Q: What does ML-DFT-r2SCAN give for a (112)-oriented La5Se4S4 surface (I-4)?
A: The surface formation energy is 0.53 J/m^2.